## amorphous tantalum germanium barium oxide (Ge/(Ta+Ge+Ba) = 0.13, Ba/(Ta+Ge+Ba) = 0.08)
ML-DFT-r2SCAN results
remark: a learned potential made the glass
static dielectric constant: 16.7

## amorphous Ge–Sb–Te (23 at.% Ge, 23 at.% Sb and 54 at.% Te)
ML-DFT-r2SCAN results
remark: a learned potential made the glass
static dielectric constant: 41.6

## amorphous Ti63Mg21Te16 oxide
ML-DFT-r2SCAN results
remark: a learned potential made the glass
static dielectric constant: 23.8

## amorphous As–Se–S (13 at.% As, 59 at.% Se and 28 at.% S)
ML-DFT-r2SCAN results
remark: a learned potential made the glass
static dielectric constant: 7.6

## amorphous Ge–Sb–Te–S (29 at.% Ge, 18 at.% Sb, 11 at.% Te and 42 at.% S)
ML-DFT-r2SCAN results
remark: a learned potential made the glass
static dielectric constant: 19.9

## amorphous InZnMgGaOx (In:Zn:Mg:Ga = 32:31:23:14)
ML-DFT-r2SCAN results
remark: a learned potential made the glass
static dielectric constant: 13.1

## amorphous Ga45Ta40Hf15 oxide
ML-DFT-r2SCAN results
remark: a learned potential made the glass
static dielectric constant: 14.4

## amorphous Sn84In16 oxide
ML-DFT-r2SCAN results
remark: a learned potential made the glass
static dielectric constant: 14.9